C8H7EuO9S (P-1) / ML-r2SCAN / bulk modulus K: 31 GPa
Ca4SSb2 (I-42d), temperature: 300 K / ML-r2SCAN / lattice thermal conductivity without isotope scattering: 1.5 W/(m K)